Machine-learning estimates, not calculations

We ran estimated HSE06 on Si on Sb's site next to interstitial Ni in zinc-blende GaSb [F-43m] and found that its binding energy (positive if they attract) (Si_Sb(-1) + Ni_i(0) + h⁺ → Si_Sb–Ni_i(0)) is 0.23 eV.